Surrogate-model predictions

According to surrogate HSE06, the Zn_In-Mn_i complex in cubic In2O3 has an E_bind (> 0 is attractive) for E_F at the CBM of 0.97 eV.

According to ML-estimated HSE06, the As_Ga-Cd_Ga complex in GaN (remark: shallow levels aren't counted) has a (1+/1−) CTL above the VBM of 2.94 eV.

At the surrogate HSE06 level, the Li_Hf-V_O complex in monoclinic HfO2 [P21/c] (remark: shallow levels aren't counted) shows a (1+/1−) CTL above the VBM of 1.32 eV.

According to ML-predicted HSE06, the C_O-Ge_Al complex in θ-Al2O3 [C2/m] has an E_bind (> 0 is attractive) for C_O^2+ + Ge_Al^1+ → (C_O–Ge_Al)^3+ of -0.51 eV.

At the estimated HSE06 level, Cl on S's site next to interstitial Na in zinc-blende ZnS [F-43m] shows an E_bind (> 0 is attractive) for E_F at midgap of -0.42 eV.

According to estimated HSE06, the I_O-Sc_Zr complex in baddeleyite (ZrO2) (remark: shallow levels aren't counted) has a (2+/0) CTL above the VBM of 1.07 eV.

According to estimated HSE06, the V_Ga-V_Ga complex in beta-Ga2O3 [C2/m] (remark: shallow levels aren't counted) has a (2+/0) CTL above the VBM of 1.26 eV.

According to surrogate HSE06, the B_C-Te_Si complex in 4H-SiC (remark: shallow levels aren't counted) has a (1+/1−) CTL above the VBM of 2.85 eV.

According to ML-r2SCAN, Si migration by the interstitial mechanism in CaF2 [Fm-3m] (fluorite-type, charge 0) has a migration barrier of 0.85 eV.

At the ML-estimated HSE06 level, the Cd_Sn-S_O complex in rutile SnO2 [P42/mnm] shows an E_bind (> 0 is attractive) for E_F at the CBM of 0.55 eV.

At the ML-HSE06 level, As on In's site next to Ti on Ga's site in InGaZnO4 [P2/m] (an ordered alloy) shows an E_bind (> 0 is attractive) for neutral pair from neutral constituents of 0.17 eV.

At the estimated HSE06 level, the Se_As-Ti_Ga complex in GaAs (remark: shallow levels aren't counted) shows a (2+/1+) CTL above the VBM of 0.15 eV.

At the surrogate HSE06 level, the F_O-F_i complex in ordered Hf0.5Zr0.5O2 [Pc] (alloy with ordered site occupancy) shows an E_bind (> 0 is attractive) for F_O^1+ + F_i^0 → (F_O–F_i)^1+ of 0.16 eV.

According to ML-predicted HSE06, the Se_C-Sn_C complex in C [Fd-3m] has an E_bind (> 0 is attractive) for neutral pair from neutral constituents of -0.98 eV.

According to surrogate HSE06, the La_Mo-Si_S complex in 2H-MoS2 (remark: shallow levels aren't counted) has a (1+/0) CTL above the VBM of 0.46 eV.

According to surrogate HSE06, Zr on Si's site next to interstitial vanadium (V, which isn't a vacancy) in β-Si3N4 [P63/m] has an E_bind (> 0 is attractive) for neutral pair from neutral constituents of 1.11 eV.

According to ML-predicted HSE06, Fe on Si's site next to Sc on Hf's site in HfSiO4 [I41/amd] (remark: shallow levels aren't counted) has a (1+/0) CTL above the VBM of 0.89 eV.

At the ML-predicted HSE06 level, Y on In's site next to interstitial Be in zinc-blende InP [F-43m] shows an E_bind (> 0 is attractive) for Y_In^0 + Be_i^2+ → (Y_In–Be_i)^2+ of 0.17 eV.

According to surrogate HSE06, the Ca_W-Ta_W complex in 2H-WS2 (remark: shallow levels aren't counted) has a (0/1−) CTL above the VBM of 0.23 eV.

At the ML-r2SCAN level, Mn_i migration in AlN (triply positive) shows a migration barrier of 2.02 eV.

At the surrogate r2SCAN level, diffusion of the F_As-V_As complex in ordered In0.5Ga0.5As [P-4m2] (ordered zinc-blende, triply positive) shows a migration barrier of 2.25 eV.

At the ML-predicted HSE06 level, the Cd_Zr-Mg_Zr complex in zircon (ZrSiO4) shows an E_bind (> 0 is attractive) for Cd_Zr^1- + Mg_Zr^0 → (Cd_Zr–Mg_Zr)^1- of 0.74 eV.

According to ML-predicted HSE06, the S_Ge-Se_Ge complex in Ge has an E_bind (> 0 is attractive) for S_Ge^0 + Se_Ge^2+ → (S_Ge–Se_Ge)^2+ of 1.7 eV.

At the ML-estimated HSE06 level, Y on Si's site next to interstitial Na in alpha-quartz SiO2 [P3221] shows an E_bind (> 0 is attractive) for Y_Si^1- + Na_i^1- → (Y_Si–Na_i)^2- of 0.2 eV.